Rough figures, taken from calculations and perturbed at random

At the approximate HSE06 level, the N<sub>i</sub>-In<sub>Ga</sub> associate in alpha-GaN (remark: In_Ga–N_i(-1) is lower with its parts further apart) shows a transition level below conduction band (0/-1) of 0.26 eV.
According to approximate HSE06, the H<sub>i</sub>-Hf<sub>Si</sub> associate in low quartz (SiO<sub>2</sub>) has a binding energy (positive if they attract) (between neutral defects) of 0.22 eV.